Estimated by a model fitted to DFT

Formula & System & Method & Remark & Thermodynamic charge transition level (0/-1) from the valence band [eV] \\
\hline
polar orthorhombic HfO2 & Lu in place of one Hf atom paired with the O vacancy & ML-estimated HSE06 & shallow levels aren't counted & 4.37 \\